rhombohedral Sr₃RbSbO₆ (R3̄c)
functional: ML-r²SCAN shifted to the HSE06 gap
n_∞: 1.82

rhombohedral Pb₂TlFr₈Br₁₃ (R3)
functional: ML-r²SCAN+rVV10 shifted to the HSE06 gap
n_∞: 1.82

monoclinic Sc₂MgON₂ (P2₁/m)
functional: ML-r²SCAN shifted to the HSE06 gap
n_∞: 2.49

triclinic FeIn₃SbTe₁₂ (P1)
functional: ML-r²SCAN+U shifted to the HSE06 gap
n_∞: 3.76

PbLa2S4 (Pnma)
functional: ML-r²SCAN+rVV10 shifted to the HSE06 gap
n_∞: 2.63

monoclinic KFeTeO₅H (P2₁/c)
functional: ML-r²SCAN+U shifted to the HSE06 gap
n_∞: 1.87

orthorhombic CaC₂N₄H₂ (Pnnm)
functional: ML-r²SCAN shifted to the HSE06 gap
n_∞: 1.73

rhombohedral RaPb₂Mn₂O₆F₂ (R3̄m)
functional: ML-r²SCAN shifted to the HSE06 gap + spin-orbit coupling
n_∞: 2.21